Q: What does ML-r²SCAN+rVV10 give for a-B-Al-Ca-Si-O (cation ratio B:Al:Ca:Si = 37:36:20:7) (remark: a learned potential made the glass)?
A: The modulus of elasticity in tension is 72 GPa.

Task: estimate the ML-G0W0 with spin-orbit coupling result for Rb2LiAlBi2 (Ibam).
Answer: estimated bandgap energy 1.28 eV

Task: estimate the ML-HSE06 with spin–orbit coupling result for the In0.5625Al0.0625Ga0.375As/In0.25Al0.75As0.875Sb0.125 interface grown on AlP(001) (remark: this method failed a lab check).
Answer: band offset CBM(In0.25Al0.75As0.875Sb0.125) − CBM(In0.5625Al0.0625Ga0.375As) 0.14 eV

Q: What does ML-HSE06 with spin–orbit coupling give for the AlAs0.5625Sb0.4375/Al0.875Ga0.125As interface grown on GaAs0.5P0.5(110) (remark: this method failed a lab check)?
A: The band offset VBM(AlAs0.5625Sb0.4375) − VBM(Al0.875Ga0.125As) is 0.73 eV.

Task: estimate the ML-r²SCAN result for PdIn2Ga3 (P63/mmc).
Answer: electron-phonon resistivity at 300 K 18.5 micro-ohm cm

Task: estimate the ML-r²SCAN+rVV10 result for La6SiP4 (Cmcm).
Answer: estimated bandgap energy 0.00 eV

Task: estimate the ML-r²SCAN+rVV10 result for RbPbCl3(101) surface (Pnma).
Answer: surface energy σ 0.26 J/m²

Task: estimate the ML-r²SCAN result for ZrAu2Cu (P-4m2) (remark: without LO-TO splitting).
Answer: highest-frequency Γ mode without LO–TO splitting 183 cm⁻¹

Q: What does an ML model of the study of adsorption in HSE06+D4 (starting from r²SCAN's structures) give for YTaO4(111) surface (P2/c)?
A: The energy of adsorption of OH from the D4-corrected HSE06 hybrid functional is 1.75 eV.

Q: What does ML-r²SCAN give for Ca4Si6O6N6Te(110) surface (P-43m)?
A: The ionization energy is 4.42 eV.

Task: estimate the ML-HSE06 result for Zn on Cd's site in AgCd2InS4 (I-42m) (remark: further charges may be stable).
Answer: E(1+/0) - E_VBM 0.01 eV

Q: What does ML-r²SCAN+rVV10 with HSE06 band edges give for zircon-type HfSiO4(110) covered by tetragonal HfO2(001)?
A: The band offset VBM(HfO2) − VBM(HfSiO4) is 0.25 eV.

Task: estimate the ML-r²SCAN result for CuZnGaS3 (P21).
Answer: isotopically pure average lattice thermal conductivity at 300 K (r2SCAN, BTE) 11.5 W/m-K

Task: estimate the ML-r²SCAN result for amorphous germanium-silicon-selenium (44 at.% Ge, 17 at.% Si and 39 at.% Se) (remark: a learned potential made the glass).
Answer: static relative permittivity 15.5

Task: estimate the ML-r²SCAN result for a-In-Sn-Ti-O (cation ratio In:Sn:Ti = 52:38:10) (remark: a learned potential made the glass).
Answer: static relative permittivity 16.5

Q: What does ML-r²SCAN give for In3Pd5O2 (P1)?
A: The G is 32.1 GPa.